However they are worded, all statements below give machine-learned estimates of the named method's results, not calculations or measurements. Some random noise has been added.

Based on ML-DFT-HSE06, the complex binding energy (neutral pair from neutral constituents, positive means attraction) for N_i–V_S in 2H-MoS2 (No. 194) is estimated at about 4.3 eV.
Using ML-DFT-HSE06, we find that the binding energy (positive if they attract) (between neutral defects) for the (V(O)–Ag(Sn)) defect complex in α-SnO (P4/nmm) is about 1.7 eV.
Applied to the sulfur-phosphorus pair (S_O–P_O) in rock-salt magnesium oxide, ML-DFT-HSE06 gives the binding energy of the complex (> 0 is attractive) for neutral pair from neutral constituents as -0.1 eV.
Evaluating the pairing energy (energy released on pairing) for neutral pair from neutral constituents for a nearest-neighbor N_i–Ru_i pair in 4H-silicon carbide with ML-DFT-HSE06 gives 2.8 eV.
In ML-DFT-HSE06, the binding energy Eb (neutral pair from neutral constituents, positive if bound) associated with H on N's site next to Si on N's site in wurtzite GaN (P63mc) is 1.3 eV.
As for C on O's site next to Pt on Ce's site in ceria (CeO2) (Fm-3m), the binding energy for neutral pair from neutral constituents (isolated defects minus complex) with ML-DFT-HSE06 comes out at 3.6 eV.
For the Sc_i–Sr_Ga center in zinc-blende GaP, the ML-DFT-HSE06 association energy (neutral pair from neutral constituents, positive if bound) is 3.3 eV.
